* Ca7 O14 Sr3 Ti2 in Amm2, #38, for T = 300 K: ML-r2SCAN lattice thermal conductivity without isotope scattering 3.6 W/m-K
* Hf5Sn3 on ZnS(001): ML-r2SCAN γ_int -0.05 J/m2
* TiPd4Ni3 in P4/mmm: ML-r2SCAN shear modulus G 75 GPa
* Mg10 Ni1 Sc4 Sr2 in Cm, #8: ML-r2SCAN Drude plasma frequency 2.44 eV
* Ge1 O8 Ra1 W2 in R-3m, #166: ML-r2SCAN electron band mass 2.53 m_0
* Ca9 Gd6 O19 Zn1 in C2, #5, for T = 300 K: ML-r2SCAN lattice thermal conductivity without isotope scattering 2.95 W/m-K
* silver containing dissolved chromium at 800 kelvin: ML-r2SCAN intergranular segregation free energy -0.03 eV
* Ir(111) on MgWO4(−111) (wolframite structure): ML-r2SCAN+rVV10 with HSE06 band edges n-type Schottky barrier height 1.30 eV
* a-Co0.58B0.27Sc0.15: ML-r2SCAN (remark: a learned potential made the glass) energy of formation ΔEf -0.15 eV atom⁻¹
* film of IrO2(100) on ZrAl3(001), coincidence cell 2: ML-r2SCAN+rVV10 (remark: this method failed a lab check) work per unit area to separate the interface into two free surfaces 5.10 J/m2
* In2 Pb3 S6 in C2/m, #12, S–In antisite pair, charge: 0: ML-r2SCAN+rVV10 formation energy of a close antisite pair 3.15 eV
* β-Al1.5In0.25Ga0.25O3/β-Al0.5In0.25Ga1.25O3 on β-Al0.25Ga1.75O3(010): an ML model of a dielectric-dependent hybrid + SOC (remark: this method failed a lab check) conduction band offset of the second layer with respect to the first layer -0.75 eV
* tin in Fd-3m, #227, dilute Zn dopant: ML-r2SCAN solution enthalpy referenced to the pure solute element 0.50 eV
* B2 Ir2 La3 N3(0 0 1) surface in I4/mmm, #139: ML-PBEsol E_surf 0.96 J/m2
* Na4 Np3 S8 V1 in R-3m, #166: ML-r2SCAN formation enthalpy -1.77 eV atom⁻¹
* K2 Pd1 S12 Si5(2 0 -1) surface in C2/m, #12: ML-r2SCAN E_surf 0.09 J/m2
* Y2In on AlGaN2(000-1): ML-r2SCAN with HSE06 band edges (remark: this method failed a lab check) n-type Schottky barrier height 1.83 eV
* Au2 Ge1 Sr1 in Cmcm, #63: ML-HSE06 estimated bandgap 0.00 eV
* RbPt2Te3 in R-3m: ML-r2SCAN static k value 13.7
* Cs2SnCl6(100) with a Cr(100) overlayer: ML-r2SCAN+rVV10 with HSE06 band edges (remark: this method failed a lab check) n-type Schottky barrier height 0.79 eV
* Ti8TeC2S2 in P4/mmm: ML-HSE06 estimated bandgap 0.00 eV
* film of ScF3(100) on KF(100): ML-r2SCAN+rVV10 with HSE06 band edges valence band offset of the film with respect to the substrate -1.78 eV
* Cu2 Ga1 La2 Mn1 in Imm2, #44: ML-r2SCAN formation enthalpy -0.26 eV atom⁻¹
* MgSnSe3(0001) [R-3] with a TiAl(110) overlayer: ML-r2SCAN+rVV10 with HSE06 band edges (remark: this method failed a lab check) n-type Schottky barrier height -0.10 eV